Surrogate-model predictions

We ran ML-estimated HSE06 on a nearest-neighbor pair of a Cr_i interstitial and In on the Zn site in zincite (ZnO) (remark: shallow levels aren't counted) and found that its +4/+3 level, VBM-referenced is 0.09 eV.
When a N atom occupying an O site beside Ga on the Al site in θ-Al2O3 is calculated with ML-HSE06, the pair binding energy (Ga_Al(0) + N_O(+1) → Ga_Al–N_O(+1)) is 0.02 eV.
We ran estimated r2SCAN on Pd hopping via vacancies in Ge (space group Fd-3m) (diamond-cubic, on Ge's site, paired with a vacancy of Ge, charge -2) and found that its migration barrier is 0.99 eV.
We ran estimated r2SCAN on substitutional Mo on the Si sublattice diffusing with a Si vacancy in C54 TiSi2 and found that its long-range migration barrier is 1.91 eV.